Estimates, from a fitted model

For each compound: ML-estimated volume resistivity [μΩ cm]; ML-estimated thermal conductivity [W/(m K)]; ML-estimated melting temperature [K]
Y2NiGe2 | 80, 10.7, 1764
As1 Ni1 Si1 | 65, 17.2, 1162
ErAlGe | 40.4, 21.4, 1634
Al3 C2 Ce2 | 81, 4.20, 1743
ordered CrTa0.5Nb0.5 | 16.2, 52, 2211
CoMn2La4 | 273, 0.92, 834
Co2 Gd1 O2 | 109, 7.7, 1893
Ni2 O2 Tl1 | 54, 13.2, 1297
Cu1 Sb1 | 21.5, 36.8, 805
Ca0.1Na0.9Fe2As2 | 434, 2.57, 1215
Fe11 Gd1 Ni1 | 47.5, 18.5, 1551
WTm2 | 69, 10.7, 1815
TbNi4.12Si8.88 | 45.6, 20.3, 1524
Rh2.56Pb0.44 | 30.9, 26.8, 1724
LaAl1.49Si0.51 | 62, 12.5, 1736
Al4 Ca4 Tl1 | 38.4, 20.7, 1163
Li3Sn [P42/n] | 51, 16.4, 1057
Yb2GeTe2 | 190, 0.85, 1507
Fe1.96Os0.04As | 289, 5.2, 1215